Li2Ca2La3In9Ge5O31 (P1), (1-21) surface plane; ML-r2SCAN; surface energy 1.15 J/m²
Li4GaAl2Si3O12Cl (Cc), (111) surface plane; ML-r2SCAN; surface energy 1.19 J/m²
tricobalt nitride (P6322), (0001) surface plane; ML-r2SCAN; surface energy 1.88 J/m²
Ta4S (P321), (10-11) surface; ML-r2SCAN; surface energy 2.15 J/m²